Machine-learning estimates for known or invented materials

Compound, Space group, Case, Theory, Result
GeV2O7 (110), "P-42_1m, no. 113", -, ML-r2SCAN meta-GGA, surface energy γ 0.47 J/m²
RaTe, "Fm-3m, no. 225", temperature: 300, ML-r2SCAN+rVV10, r2SCAN-BTE orientationally averaged lattice thermal conductivity at 300 K in the isotopically pure limit 6.8 W m-1 K-1
MnZn3Pd4W8O24, "Cc, no. 9", -, ML-HSE06 hybrid DFT, high-frequency relative permittivity 6.72
Bi2MoO4(SiO3)2 (100), "C2/c, no. 15", -, ML-r2SCAN meta-GGA, r2SCAN Ead(OOH) 4.50 eV